Formula & Space group & Method & Wavelength of the reflectance dip [nm] \\
\hline
Ta$_{2}$Cu$_{2}$Pt & P4/mbm & ML-r2SCAN & 576 \\